A fitted model's guesses.

ML-r2SCAN predicts that the (100) facet of iron nickel carbide (Fe$_2$NiC) [F$\bar{4}$3m, no. 216] has a work function of 4.49 eV.
ML-r2SCAN gives osmium vanadium germanide (Os$_2$VGe) [Fm$\bar{3}$m, no. 225] a plasma frequency of 3.59 eV.